Approximate values: calculated results with some random noise added.

The approximate r2SCAN with hybrid band edges data give the hole barrier for a Mg0.6Zr0.4O1.4 gate dielectric on Ge7Sn (remark: a learned potential made the glass; this method failed its lab check) as 3.22 eV.
In this work, the hole barrier for the AuSn4(001)/TbPO4(110) interface (remark: this method failed a lab check: a barrier's change between two metals on one substrate; 4f levels left out) at the approximate r2SCAN+rVV10 with HSE06 band edges level is 5.18 eV.
Approximate r2SCAN+rVV10 with HSE06 band edges | I4/mmm WSi2(110) on Pnma BaCu2S2(001) (remark: this method failed a lab check: a barrier's change between two metals on one substrate) | hole barrier | about 0.57 eV
With approximate r2SCAN with HSE06 band edges, the hole barrier for Mg3La on c-BN(001) (remark: this method failed its lab check) is about 1.8 eV.
The value we adopt for the approximate r2SCAN+rVV10 with HSE06 band edges hole barrier of monolayer GeSe on ZrTe2 (remark: this method failed a lab check: a barrier's change between two contacts, against spectra) is 0.40 eV.
Turning to amorphous BeHfO3 on GaN (remark: a learned potential made the glass), the approximate r2SCAN with hybrid band edges hole barrier amounts to about 1.09 eV.
The short answer is that the approximate r2SCAN with HSE06 band edges hole barrier for diamond(100) with a Sb overlayer (remark: this method failed its lab check) is 0.60 eV.
Checked the approximate r2SCAN+rVV10 with HSE06 band edges hole barrier for PtS2 monolayer in contact with PdTe2 (remark: this method failed a lab check: a barrier's change between two contacts, against spectra) and got about 2.07 eV.
Estimated hole barrier for AlGaN2(0001) with a LaPt2 overlayer (remark: this method failed its lab check) (approximate r2SCAN with HSE06 band edges): about 2.03 eV.
